Estimates for ideal, clean interfaces

Compound  Method  Ideal work of separation [J m-2]
FePt (001)/PdTe2 (0001) interface  surrogate r2SCAN+rVV10  2.3
HfGe2 (010)/YPd3 (100) interface  surrogate r2SCAN+rVV10  3.44